amorphous Si69Ca18Al13 oxide by ML-r2SCAN+rVV10 (remark: a learned potential made the glass) => tensile modulus 70 GPa
a-Te-Sb-Ge (44 at.% Sb and 11 at.% Ge, balance Te) by ML-r2SCAN+rVV10 (remark: a learned potential made the glass) => tensile modulus 24.0 GPa
amorphous tantalum tellurium oxide (Ta0.86Te0.14O2.43) by ML-r2SCAN+rVV10 (remark: a learned potential made the glass) => tensile modulus 85 GPa
Fe-Hf-C amorphous alloy (15 at.% Hf and 6 at.% C, balance Fe) by ML-r²SCAN (remark: a learned potential made the glass; the modulus is about 15% above a fully relaxed glass's) => tensile modulus 135 GPa